ML-r²SCAN gives diopside-type CaMgGe2O6 a pressure derivative of the band gap of 36 meV/GPa.
ML-r2SCAN+rVV10 gives NbNOF6 in No. 7 (at 300 kelvin) a mode-heat-capacity-weighted average anharmonic linewidth as a percentage of frequency of 7.36.
ML-r2SCAN+rVV10 predicts that R-3 ZnPtF6(01-12) on I4/mmm MoSi2(110) has a d_min (film–substrate) of 1.77 Å.
ML-r2SCAN+rVV10 gives the CuAu(101)/LiNbO3(11−20) interface (remark: this method failed a lab check) a work of adhesion Wad (at most 2γ_metal) of 0.79 J m-2.